These calculated values have been blurred a little, so none is exact

{"compound": "polar orthorhombic HfO2", "space_group": "Pca21", "system": "substitutional La on the Hf sublattice next to La replacing a Hf atom", "method": "approximate HSE06", "remark": "the host may rearrange around La_Hf–La_Hf(+2); the host may rearrange around La_Hf(+1)", "stabilization energy of the pair in La_Hf(+1) + La_Hf(+1) → La_Hf–La_Hf(+2) [eV]": 0.25}
{"compound": "wurtzite GaN", "system": "As on N's site next to B on Ga's site", "method": "approximate HSE06", "remark": "As_N–B_Ga(+4) may not be converged", "binding energy (positive if they attract) (As_N(+1) + B_Ga(+1) + 2 h⁺ → As_N–B_Ga(+4)) [eV]": 2.42}
{"compound": "beta-Si3N4", "space_group": "P63/m", "system": "single O interstitial in the first coordination shell of C substituting for Si", "method": "approximate HSE06", "remark": "C_Si–O_i(+2) can rearrange into a lower defect; C_Si–O_i can rearrange into a lower defect; the host may rearrange around C_Si–O_i(+2)", "energy gain upon C_Si(+1) + O_i(+1) → C_Si–O_i(+2) [eV]": 1.21}
{"compound": "m-ZrO2", "system": "interstitial O next to interstitial O", "method": "approximate HSE06", "binding energy of the pair in charge state +2 [eV]": 0.51}
{"compound": "hexagonal BN", "system": "C on B's site next to C on N's site", "method": "approximate HSE06", "binding energy (Fermi level at mid-gap) [eV]": 2.62}
{"compound": "diamond cubic Si", "space_group": "Fd-3m", "system": "one Ga atom in place of a host Si atom in the first coordination shell of Ga at a site normally held by Si", "method": "approximate HSE06", "binding energy of the -2 complex [eV]": -0.71}
{"compound": "4H-SiC", "system": "Sc_Si-C_i pair", "method": "approximate HSE06", "binding energy of the -2 complex [eV]": 0.41}
{"compound": "α-Al2O3", "system": "Al vacancy beside an Y atom occupying an Al site", "method": "approximate HSE06", "remark": "Y_Al–v_Al can rearrange into a lower defect; v_Al can rearrange into a lower defect", "Fermi-level-dependent binding energy at the conduction band's bottom [eV]": 0.33}